melt-quenched amorphous Al13Ge51In12Se24 by ML-r2SCAN+rVV10 (remark: a learned potential made the glass) -> formation energy E_f -0.23 eV/atom
Ta14Nb8NiBi4(001) surface (#123) by ML-r²SCAN -> E_vac − EF 4.07 eV
SI2O6 (#15), Br-on-O substitution by ML-r2SCAN+rVV10 with HSE06 band edges (remark: further charges may be stable) -> (0/-) acceptor level above the valence band 1.92 eV
InAs0.4375P0.5625/In0.6875Ga0.3125P on InP(001) by ML-HSE06 with spin–orbit coupling (remark: this method failed a lab check) -> ΔEc (In0.6875Ga0.3125P relative to InAs0.4375P0.5625) 0.28 eV
film of Pd(111) on NiGe(011) by ML-r2SCAN+rVV10 (remark: this method failed a lab check) -> W_sep 3.18 J m-2
melt-quenched amorphous SiCaOxNy (Si:Ca = 85:15, O:N = 93:7) by ML-r2SCAN+rVV10 (remark: a learned potential made the glass) -> E 75 GPa
ScTi5Fe6 (#71), Sc/Ti site exchange, charge: 0 by ML-r²SCAN -> antisite pair formation energy (nearby sites) 0.10 eV
melt-quenched amorphous In41Se59 by ML-r2SCAN+rVV10 (remark: a learned potential made the glass) -> dens. 5.61 g cm⁻³
ZnY2O4 (#227), O vacancy hopping, ion charge: -2, path: the easiest by ML-HSE06 on a learned potential's paths -> migration energy ΔEm 0.93 eV
Fm-3m KF(100) on I-42d CuGaSe2(110), fit 2 by ML-r2SCAN+rVV10 with HSE06 band edges -> ΔEv (KF relative to CuGaSe2) -3.54 eV
Ag2F(10-10)/BeTe(111)B contact, coincidence cell 2 by ML-r2SCAN+rVV10 with HSE06 band edges (remark: this method failed a lab check) -> φBn 2.08 eV
Y3Ag3Cu8(11-2) surface (#5) by ML-GGA-PBEsol -> specific surface energy 1.38 J m-2
melt-quenched amorphous Zn0.62Al0.21Ba0.17O1.105 by ML-r2SCAN+rVV10 (remark: a learned potential made the glass) -> formation energy E_f -2.23 eV/atom
Ti3Ga2Ge4 (#65) by ML-r²SCAN -> predicted bandgap 0.00 eV
SrHfO3(121) surface (#74) by ML-r²SCAN -> specific surface energy 1.44 J m-2
SrCu4TiO(PO4)4 (#90) by ML-r²SCAN (remark: without LO-TO splitting) -> ω_max(Γ) 1167 cm⁻¹